Output of a DFT surrogate for real and hypothetical materials

C4H14O6P2Sn [P21/c] by ML-r2SCAN → heat of formation -0.8 eV per atom
Al<sub>16</sub>BaNi<sub>7</sub>O<sub>32</sub> [Cm] by ML-r²SCAN+U → shear elastic modulus 94 GPa
Hg<sub>2</sub>TeY<sub>3</sub> [P6<sub>3</sub>/mmc] by ML-PBEsol + spin-orbit coupling → ρ(300 K) 88 μΩ-cm
ScInTeO6 [P312], (10-11) surface, from the bulk band edges by ML-r2SCAN → ionization potential 7.8 eV
Ni<sub>7</sub>Pt<sub>56</sub>Th (111) surface [Fm-3m] by an ML model of the study of adsorption in HSE06 (starting from r²SCAN's structures) → hydrogen adsorption energy calculated with the HSE06 hybrid functional -0.7 eV
sodium tantalate (010)–lithium(110) interface by ML-r²SCAN+rVV10 with HSE06 band edges → φ<sub>Bn</sub> 0.0 eV
Zn4MnOSe4 [Cm] by ML-r2SCAN → electron effective mass 0.18 mₑ
Hg<sub>0.25</sub>Zn<sub>0.6875</sub>Cd<sub>0.0625</sub>S<sub>0.5</sub>Se<sub>0.5</sub>/In<sub>0.5</sub>Al<sub>0.5</sub>As<sub>0.25</sub>P<sub>0.75</sub> heterojunction (substrate: InP(001)) by ML-HSE06 + spin-orbit coupling (remark: this method failed a lab check) → conduction band offset (second layer relative to the first layer) 0.6 eV
C<sub>3</sub>F<sub>4</sub>O<sub>2</sub>S<sub>2</sub> [P2<sub>1</sub>/c] by ML-r²SCAN+rVV10 → electron effective mass 5 mₑ
BaBPO5 [P3221], N on O's site by ML-HSE06 (remark: further charges may be stable) → E(0/1-) - E<sub>VBM</sub> 2.2 eV
As<sub>3</sub>Ge<sub>2</sub>PZn<sub>2</sub> [C2], Sb incorporated on the As sublattice (SbAs), at the allowed chemical potentials that minimize its formation energy by ML-r²SCAN with HSE06 band edges (remark: further charges may be stable) → energy of defect formation with the Fermi level at the gap centre 0.3 eV
Fm-3m lanthanum monosulfide (100) on Pnma SrCaSi(001) by ML-r²SCAN+rVV10 (remark: this method failed a lab check) → ideal work of separation 0.8 J/m2
As<sub>2</sub>O<sub>8</sub>Sn<sub>3</sub> [P2<sub>1</sub>/c] by ML-r2SCAN → isotopically pure average lattice thermal conductivity at 300 K (r2SCAN, BTE) 0.9 W/m-K
Ca<sub>3</sub>MgTe<sub>4</sub> [Cmmm], Mg self-interstitial (Mg<sub>i</sub>) by ML-HSE06 (remark: further charges may be stable) → E(1+/0) - E<sub>VBM</sub> 2.2 eV
a-Al<sub>0.7</sub>Sc<sub>0.3</sub>O<sub>1.29</sub>N<sub>0.14</sub>/single-layer molybdenum diselenide gate stack by ML-r²SCAN with hybrid band edges (remark: a learned potential made the glass; this method failed a lab check) → conduction band offset (insulator relative to the semiconductor) 2.0 eV
a-Zn<sub>0.6</sub>Tm<sub>0.4</sub>O<sub>0.73</sub>N<sub>0.31</sub>/single-layer tungsten diselenide gate stack by ML-r²SCAN with hybrid band edges (remark: a learned potential made the glass; this method failed a lab check; 4f levels left out) → conduction band offset (insulator relative to the semiconductor) 0.9 eV
NbScSi<sub>5</sub>Y<sub>4</sub> [P6<sub>3</sub>mc] by ML-r2SCAN → bulk modulus K 97 GPa
LuBO3 [R-3c], interstitial Lu by ML-r²SCAN with HSE06 band edges (remark: further charges may be stable) → E(0/1-) - E<sub>VBM</sub> 5.8 eV
Ir<sub>2</sub>SrTa<sub>2</sub> [I4/mmm] by ML-r2SCAN → ρ(300 K) 30 μΩ-cm
Ba<sub>6</sub>NP<sub>2</sub>S (110) surface [P2<sub>1</sub>/c] by ML-r2SCAN → E<sub>surf</sub> 0.4 J/m2
zirconium dodecaboride contact on silicon(111), with segregated N by ML-r²SCAN with HSE06 band edges (remark: this method failed a lab check) → φ<sub>Bn</sub> 0.4 eV
LaSn on amorphous Al2O3 by ML-r2SCAN (remark: a learned potential made the glass; this method failed a lab check) → effective work function 3.4 eV
Na14Ca7MgRu7O37 [Pmc21], at 300 K by ML-r2SCAN → lattice contribution to thermal conductivity in the isotopically pure limit 1.4 W/m-K
glassy Te<sub>62</sub>Sb<sub>31</sub>Ge<sub>7</sub> by ML-r²SCAN+rVV10 (remark: a learned potential made the glass) → density ρ 5.8 g/cm³
P21/m TaS3(10-2) on P63/m Si3N4(10-10) by ML-r²SCAN+rVV10 (remark: this method failed a lab check) → ideal work of separation 0.6 J/m2
FeGa<sub>3</sub>O<sub>6</sub> [Ia-3] by ML-r²SCAN+U → predicted energy band gap 2.7 eV
CSiTi<sub>3</sub> [Cmcm] by ML-r2SCAN → ρ(300 K) 26 μΩ-cm
In0.75Ga0.25As0.4375P0.5625/Al0.375Ga0.625As on GaAs(001) by ML-HSE06 + spin-orbit coupling (remark: this method failed a lab check) → valence band offset (first layer relative to the second layer) 0.1 eV
Co<sub>5</sub>Se<sub>8</sub> [F-43m] by ML-r2SCAN → shear elastic modulus 32 GPa
Zr [P6<sub>3</sub>/mmc], single tin impurity atom by ML-r2SCAN → heat of solution with respect to the pure elemental solute -1.3 eV
Be<sub>2</sub>F<sub>8</sub>TlV [R-3] by ML-r²SCAN+U → electron effective mass 36 mₑ